Sr2Au4SbAs3 in P-4m2 | ML-r2SCAN | imaginary dielectric function ε_2 (interband only) at 1.5 eV 11.6
BeSnP2 in Pna21 | ML-r2SCAN | polaron-renormalized electron effective mass 0.44 m₀
Y2Ni4AlGe3 in P-4m2 | ML-r2SCAN | minimum unscreened plasma frequency 3.65 eV
La2Ag4Ga3Sb in P-4m2 | ML-r2SCAN | real relative permittivity (n² − k²) at 633 nm -3.8
C4H10NO5P in P-1 | ML-r2SCAN | vibrational contribution to the free energy at 200 K 201.0 meV/atom
ZnBeTe2 in P-4m2, O on Te's site | ML-HSE06 (remark: further charges may be stable) | E_CBM - E(+1/0) 2.70 eV
MgCd4S5 in P3m1, (0001) facet | ML-r2SCAN | mean in-plane tensile surface stress 0.02 N/m
NbOIBr2 in P3m1 | ML-r2SCAN | electron Fröhlich parameter α_e 2.26
Sr2PtSiO6 in I4/m | ML-r2SCAN | electron m* (∥ c) 0.90 m₀
SrCrCo2Sb2 in Pmn21 | ML-r2SCAN | degree of spin polarisation at the Fermi energy 46 %
Ti2HfRe5N12 in Amm2 | ML-r2SCAN | net spin moment 0.000 μB/atom
Na21LiFe10GeO28 in P1 | ML-r2SCAN+U | effective mass of holes in the c direction 13.8 m₀
Cu6Ni2Si in P-62m | ML-r2SCAN | resistivity–mean free path product along the best axis 8.1 ×10⁻¹⁶ Ω m²
(N2H5)2(C2N8) in P-1 | ML-r2SCAN+rVV10 | bulk-to-shear modulus ratio 2.43
Ga5Pd in P-62m | ML-r2SCAN | colour parameter L* 91.0
Ta2NiAuN in P4/mmm | ML-r2SCAN | 700–1350 nm absorption cross section per volume of a sphere in water in the small-particle limit 5.34 μm²/μm³
TaFePdAl in F-43m | ML-r2SCAN | imaginary dielectric function ε_2 (interband only) at 0.75 eV 33.6
GeMo2O6 in P-3m1 | ML-r2SCAN | d ln M/d ln V 0.40
Ba2Ta2N3 in Cmce | ML-r2SCAN | bulk modulus −V(∂P/∂V) 77 GPa
Th2N2S in P-3m1 | ML-r2SCAN | vibrational contribution to the free energy at 50 K 49.6 meV/atom
Gd3YMn9GaAu in C2 | ML-r2SCAN | d ln M/d ln V 0.42
BaBi2S4 in Pnma, at 300 K | ML-r2SCAN | C_V per unit volume 1.44 MJ/(m³ K)
SrPt2ZrSn in P4/nmm | ML-r2SCAN | rms band velocity at the Fermi level 4.01 ×10⁵ m/s
Hf4Sc4Te2SeS in P21/m | ML-r2SCAN | average volume per atom 21.7 Å³ per atom